Machine-learning estimates, not calculations

| crystal | case | theory | pair binding energy at total charge +2 [eV] |
|---|---|---|---|
| α-Al2O3 | Ca on Al's site next to interstitial Li | ML-HSE06 | 0.06 |